# Approximate values from a learned model for real and hypothetical materials

Within ML-r2SCAN, amorphous Ge22Te25S49Se4 (remark: a learned potential made the glass) is found to have a static dielectric constant of 9.8. Within ML-r2SCAN, Hf₀.₃₉K₀.₃₂Zn₀.₂₉O₁.₂₃ glass (remark: a learned potential made the glass) is found to have a static dielectric constant of 13.0. Ti₀.₇₉Ba₀.₂₁O₁.₇₉ glass was studied in ML-r2SCAN (remark: a learned potential made the glass), where its static dielectric constant equals 24.3. Ti₀.₈₄Ta₀.₁₆O₂.₀₈ glass was studied in ML-r2SCAN (remark: a learned potential made the glass), where its static dielectric constant equals 29.6. Zr₀.₅₈Si₀.₂₁Ge₀.₂₁OxNy glass (N/(N+O) = 0.5) was studied in ML-r2SCAN (remark: a learned potential made the glass), where its static dielectric constant equals 19.9. Within ML-r2SCAN, amorphous B27H50C23 at 2.160 g/cm³ (remark: a learned potential made the glass) is found to have a static dielectric constant of 7.30. Within ML-r2SCAN, amorphous S9Se70Ge21 (remark: a learned potential made the glass) is found to have a static dielectric constant of 7.42. Within ML-r2SCAN, amorphous Nb72Sr28 oxynitride with 36% N (remark: a learned potential made the glass) is found to have a static dielectric constant of 22.1. Within ML-r2SCAN, B–C–N–H glass (29 at.% B, 39 at.% C, 19 at.% N and 13 at.% H, 3.148 g/cm3) (remark: a learned potential made the glass) is found to have a static dielectric constant of 9.6. As₂₄Ge₃₁Se₂₀Te₂₅ glass was studied in ML-r2SCAN (remark: a learned potential made the glass), where its static dielectric constant equals 17.5. La₀.₄₃B₀.₃₁Hf₀.₂₆O₁.₆₃ glass was studied in ML-r2SCAN (remark: a learned potential made the glass), where its static dielectric constant equals 17.5. Mg₀.₈₈Ca₀.₁₂OxNy glass (N/(N+O) = 0.38) was studied in ML-r2SCAN (remark: a learned potential made the glass), where its static dielectric constant equals 12.0.